Estimated by a model fitted to DFT

* monoclinic MoTe$_2$ (001) on top of B2 NdHg (111): ML-r²SCAN+rVV10 ideal work of separation 1.3 J/m^2
* monoclinic Ba$_2$ZnO$_3$ (001) on top of double perovskite Ca$_3$WO$_6$ (001): ML-r²SCAN+rVV10 ideal work of separation 1.24 J/m^2
* hexagonal AlN (10-10) on top of monoclinic LuNbO$_4$ (110): ML-r²SCAN+rVV10 ideal work of separation 2.05 J/m^2
* monoclinic Pt$_3$Si (10-1) on top of orthorhombic Cr$_3$C$_2$ (001): ML-r²SCAN+rVV10 ideal work of separation 3.96 J/m^2
* Zn(0001) on LaInO3(010) (orthorhombic perovskite structure): ML-r²SCAN+rVV10 (remark: this method failed a lab check: a work of adhesion's change between two substrates) ideal work of separation 1.75 J/m^2
* t-ZrO$_2$ (101) on top of tetragonal RbN$_3$ (100): ML-r²SCAN+rVV10 ideal work of separation 0.73 J/m^2
* hexagonal Zr (0001) on top of tetragonal Ta$_3$B$_2$ (111): ML-r²SCAN+rVV10 ideal work of separation 4.53 J/m^2
* D019 Ti$_3$Al (0001) on top of trigonal CaI$_2$ (0001): ML-r²SCAN+rVV10 (remark: this method failed a lab check: work of separation) ideal work of separation 0.29 J/m^2
* α-Ti$_3$AlC$_2$ (0001) on top of CdI2-type PdTe$_2$ (0001): ML-r²SCAN+rVV10 ideal work of separation 3.07 J/m^2
* monoclinic Ir$_4$Si$_5$ (001) on top of cubic Yb (110): ML-r²SCAN+rVV10 ideal work of separation 2.64 J/m^2
* hexagonal TaB$_2$ (10-12) on top of orthorhombic YGe$_3$ (010): ML-r²SCAN+rVV10 ideal work of separation 3.28 J/m^2
* trigonal Ni$_2$In$_3$ (10-10) on top of cubic SrF$_2$ (110): ML-r²SCAN+rVV10 (remark: this method failed a lab check: work of separation) ideal work of separation 0.43 J/m^2
* NiAs-type RhTe (10-10) on top of monoclinic ZrTe$_3$ (10-1): ML-r²SCAN+rVV10 ideal work of separation 0.57 J/m^2
* hexagonal Y$_5$Ge$_3$ (10-10) on top of cubic LiZn (100): ML-r²SCAN+rVV10 ideal work of separation 1.61 J/m^2
* hexagonal Mg (0001) on top of cubic Cs$_2$TeBr$_6$ (111): ML-r²SCAN+rVV10 (remark: this method failed a lab check: work of separation) ideal work of separation 0.59 J/m^2
* CaF2-type NiSi$_2$ (111) on top of hexagonal Co (0001): ML-r²SCAN+rVV10 ideal work of separation 3.45 J/m^2
* SrF$_2$ (110) (fluorite structure)–Na (110) interface: ML-r²SCAN+rVV10 (remark: this method failed a lab check: a work of adhesion's change between two substrates) ideal work of separation 0.46 J/m^2
* rhombohedral Y$_2$C (0001) on top of cubic Laves phase PrMg$_2$ (100): ML-r²SCAN+rVV10 ideal work of separation 1.73 J/m^2
* tetragonal SrNb$_4$O$_6$ (001) on top of t-HfO$_2$ (001): ML-r²SCAN+rVV10 (remark: this method failed a lab check: work of separation) ideal work of separation 1.45 J/m^2
* cubic K$_2$O (111) on top of cubic MgAl$_2$O$_4$ (100): ML-r²SCAN+rVV10 ideal work of separation 1.08 J/m^2
* α-Ga (001) on top of CrB-type TaB (001): ML-r²SCAN+rVV10 ideal work of separation 3.05 J/m^2
* HfO$_2$ (010) (Pbca) on top of cubic PbF$_2$ (111): ML-r²SCAN+rVV10 ideal work of separation 1.78 J/m^2
* tetragonal Nb$_5$Si$_3$ (110) on top of monoclinic MoO$_2$ (100): ML-r²SCAN+rVV10 ideal work of separation 2.88 J/m^2
* tetragonal MnF$_2$ (110) on top of zircon-type TbAsO$_4$ (100): ML-r²SCAN+rVV10 ideal work of separation 0.86 J/m^2